Predictions of a model fitted to DFT for known or invented materials (not first-principles results)

a HfAl3/AlGaN2(10-10) Schottky junction was studied in ML-r²SCAN with HSE06 band edges (remark: this method failed a lab check), where its Schottky barrier to the conduction band equals 1.40 eV.
YGa on AlN(000-1) was studied in ML-r²SCAN with HSE06 band edges (remark: this method failed a lab check), where its Schottky barrier to the conduction band equals 2.32 eV.